All values below are estimates from a machine-learned model of what the named method would give, not calculations or measurements. Some random noise has been added.

The value we adopt for the surrogate HSE06 binding energy (energy released when two neutral defects form a neutral pair) of cubic BN with the Si-on-N substitution sitting right next to substitutional In on the B site is about 0.6 eV.
Note that the surrogate HSE06 neutral binding energy (referenced to the two isolated neutral defects, positive if pairing is favoured) for the 1NN complex of substitutional Bi on the As site with the Na_i defect in zinc-blende BAs is -0.3 eV.
Turning to Bi(0001) deposited over B at 0.92 monolayer coverage on niobium monoxide-type NbO(110) (remark: this method has passed no lab check, and failed one on pairs that react), the surrogate r2SCAN+rVV10 relaxed work of separation (impurity left on the energetically preferred surface) amounts to about 1.04 J/m2.
With the surrogate r2SCAN functional, the dopant segregation energy (best interface site relative to the semiconductor interior, negative if the interface is preferred) for amorphous Ta0.6Si0.4O2.3 on Si(001) with one Bi atom in place of a host Si atom at the interface (remark: an idealized interface; a learned potential made the glass) works out to -0.5 eV.
The film-substrate work of separation (including relaxation, with the impurity remaining on the surface where it is more stable) for the Pt(111)/rock salt-type VN(001) junction incorporating O at 0.50 monolayer coverage (remark: not checked against measurements), according to surrogate r2SCAN, is 0.2 J/m².
Based on surrogate r2SCAN, the relaxed work of separation (impurity left on the energetically preferred surface) for In(101) deposited over F impurities at 1.2e15 cm⁻² on aluminium diboride-type MgB2(10-11) (remark: not checked against measurements) is estimated at 0.1 J/m2.
At the surrogate r2SCAN level, the interface segregation energy for interstitial S sitting between the IrSi (MnP type) film and the SiGe(110) surface (remark: an idealized interface) is about -2.4 eV.
Estimated binding energy (neutral pair relative to its separate neutral parts, positive if bound) for a single Ni adatom and the Au_Te substitutional defect in adjacent positions in the monolayer MoTe2 lattice (surrogate HSE06): -0.1 eV.
The value we adopt for the surrogate HSE06 pair binding energy (neutral charge states, negative if unbound) of CdTe (F-43m) containing Ga on the Cd sublattice and a single Au interstitial as nearest neighbours is about 0.8 eV.
